compound  space group  system  method  work function φ [eV]
MnScN2  Pmc21  (110) surface  ML-r2SCAN  3.54